Machine-learning estimates, not calculations

[estimated HSE06] 3C-SiC [F-43m], Te on C's site next to a vacancy of C: binding energy of the complex for neutral defects (positive means attraction) = 2.11 eV
[surrogate HSE06] corundum (aluminium oxide), defect pair of a beryllium substitutional on aluminum and a cadmium substitutional on aluminum: binding energy of the complex for n-type limit, EF = Ec (positive means attraction) = -0.32 eV